ML estimates for possibly hypothetical materials

Q: What does an ML model of a learned potential give for Ge₉As₄₃Se₄₀S₈ glass?
A: The mass density (ρ) is 4.09 g/cm3.

Task: estimate the ML model of a learned potential result for amorphous Se73Al27 oxide.
Answer: mass density (ρ) 3.41 g/cm3

Task: estimate the ML model of a learned potential result for amorphous Ge22As42Se27Te9.
Answer: mass density (ρ) 4.59 g/cm3

Q: What does an ML model of a learned potential give for (GeO₂)₀.₆₇₅(Sc₂O₃)₀.₃₂₅ glass?
A: The mass density (ρ) is 3.79 g/cm3.

Task: estimate the ML model of a learned potential result for Ga₃₃Si₁₆As₁₇Se₃₄ glass.
Answer: mass density (ρ) 4.36 g/cm3

Task: estimate the ML model of a learned potential result for (SiO₂)₀.₈₀₂(La₂O₃)₀.₁₃₂(Al₂O₃)₀.₀₆₆ glass.
Answer: mass density (ρ) 3.22 g/cm3

Q: What does an ML model of a learned potential give for As₃₈Sb₁₁Se₅₁ glass?
A: The mass density (ρ) is 4.50 g/cm3.

Task: estimate the ML model of a learned potential result for amorphous As11Ge13Ga8Se68.
Answer: mass density (ρ) 4.17 g/cm3